Estimates, from a fitted model

# ML-estimated band gap [eV]; ML-estimated bulk modulus [GPa]
SbScO$_3$: 3.60 59
MgFeMo$_3$O$_8$: 1.05 160
KBiAs$_2$Se$_6$: 1.18 22
Ba$_4$Sb$_{1.2}$As$_{0.8}$O: 0.93 38
CaTiPbS$_4$: 1.41 46
Br$_9$K$_3$Tb$_2$: 4.67 16
germanium carbide: 2.58 200
DyCl0.08Br0.92O: 5.33 49
Zn$_{5.53}$GaSn$_{0.47}$O$_8$: 3.03 150
Ca$_5$Te$_4$Se: 3.59 43
Tb2CuO4: 1.52 150
LiAl$_{0.9}$Fe$_{0.1}$O$_2$: 4.76 100
InSb$_{0.69}$P$_{0.31}$: 0.30 54
EuGaW$_2$O$_9$: 3.43 110
Au$_{0.96}$Ga$_{0.04}$Cl$_3$: 1.83 13
RbMnSbSe$_3$: 1.37 20